Surrogate-model predictions

formula & space group & system & theory & result \\
\hline
monoclinic HfO2 & P21/c & Ni on the Hf sublattice paired with Sn on the Hf sublattice at nearest-neighbour distance & ML-estimated HSE06 & binding energy (positive if they attract) (Ni_Hf(-2) + Sn_Hf(0) → Ni_Hf–Sn_Hf(-2)) 0.15 eV \\
ZrSiO4 & I41/amd & nearest-neighbour configuration of La on the Zr sublattice and O at an interstitial site & ML-predicted HSE06 & binding energy with pair and constituents neutral 1.36 eV \\
crystalline InGaZnO4, with Ga and Zn ordered in rows & - & single B atom replacing Zn paired with a vacancy left by a missing O atom at nearest-neighbour distance & surrogate HSE06 & binding energy (positive if they attract) (B_Zn(+1) + v_O(0) → B_Zn–v_O(+1)) 0.02 eV \\
C & Fd-3m & Al on the C site paired with a Co_i interstitial & ML-estimated HSE06 & energy gain upon Al_C(-1) + Co_i(0) → Al_C–Co_i(-1) 0.5 eV \\
α-Al2O3 & R-3c & one Na atom in place of a host Al atom next to Zn substituting for Al & ML-predicted HSE06 & neutral binding energy 0.68 eV \\
tungstenite (WS2) & P63/mmc & Be on W's site next to F on S's site & ML-HSE06 & reaction energy gain for Be_W(-2) + F_S(0) → Be_W–F_S(-2) 1.9 eV \\
wurtzite GaN & - & single Al atom replacing Ga paired with one Hf atom in place of a host Ga atom at nearest-neighbour distance & estimated HSE06 & binding energy (positive if they attract) (between neutral defects) 0.02 eV \\
CuAu-I ordered InGaAs2 & - & nearest-neighbour configuration of an extra Cu atom between lattice sites and one Ti atom in place of a host In atom, an ordered alloy & surrogate HSE06 & fixed-charge binding energy for Ti_In(+1) + Cu_i(+1) → Ti_In–Cu_i(+2) -0.25 eV \\
zinc-blende GaAs & F-43m & Hf occupying one Ga site and a single O interstitial on neighbouring sites & ML-predicted HSE06 & binding energy (positive if they attract) (Hf_Ga(+1) + O_i(0) → Hf_Ga–O_i(+1)) 0.36 eV \\
cubic BN & - & Ge_B substitutional defect as a nearest neighbour of one O atom in an interstitial position & ML-predicted HSE06 & complex binding energy for total charge +1 -0.09 eV \\
bixbyite In2O3 & Ia-3 & Be_i-Be_i complex & ML-predicted HSE06 & binding energy with pair and constituents neutral -0.53 eV \\
tetragonal SrTiO3 & - & Te on the O sublattice directly beside the Sr interstitial & ML-HSE06 & neutral complex dissociation energy 0.07 eV \\
zinc-blende CdTe & F-43m & nearest-neighbour configuration of Na occupying one Cd site and the C_i defect & ML-predicted HSE06 & binding energy (positive if they attract) (Na_Cd(-1) + C_i(0) → Na_Cd–C_i(-1)) 0.3 eV \\
bixbyite Y2O3 & - & C at a site normally held by Y directly beside one Ni atom in an interstitial position & ML-predicted HSE06 & fixed-charge binding energy for C_Y(-4) + Ni_i(-1) → C_Y–Ni_i(-5) 2.53 eV \\
germanium & - & Te substituting for Ge immediately neighbouring the K_i defect & ML-HSE06 & binding energy (positive if they attract) (Fermi level at the valence band's top) -0.5 eV \\
zinc-blende InP & - & nearest-neighbor pair of a vacancy on the phosphorus site and a Ti_In substitution & estimated HSE06 & complex binding energy for total charge +2 -0.15 eV \\
3C-SiC & F-43m & F substituting for C paired with N in place of one C atom & surrogate HSE06 & binding energy with the Fermi level at mid-gap -0.3 eV \\
2H-MoS2 & - & substitutional In on the Mo sublattice beside B substituting for Mo & ML-HSE06 & binding energy when E_F lies at the valence band's top 0.67 eV \\
β-Ga2O3 & - & Cu atom at an interstitial site beside Br substituting for O & estimated HSE06 & binding energy (positive if they attract) (Fermi level at mid-gap) -0.21 eV \\
orthorhombic Si2N2O & - & substitutional Li on the Si site directly beside a single N vacancy & estimated HSE06 & binding energy (positive if they attract) (Li_Si(+1) + v_N(+1) → Li_Si–v_N(+2)) 3.28 eV \\
rhombohedral LaAlO3 & R-3c & substitutional Li on the Al sublattice next to Sr substituting for La & ML-predicted HSE06 & binding energy (positive if they attract) (Li_Al(+2) + Sr_La(0) → Li_Al–Sr_La(+2)) 0.43 eV \\
alpha-SnO & P4/nmm & B in place of one Sn atom paired with interstitial H & ML-predicted HSE06 & binding energy, neutral complex from neutral partners 1.38 eV \\
wurtzite AlN & - & Si_N-Sn_Al complex & ML-estimated HSE06 & binding energy (positive if they attract) (Si_N(-1) + Sn_Al(+1) → Si_N–Sn_Al(0)) 1.54 eV \\
zinc-blende SiGe & F-43m & substitutional Fe on the Ge sublattice beside a C_Ge substitution, an ordered alloy & surrogate HSE06 & equilibrium binding energy at mid-gap 0.14 eV \\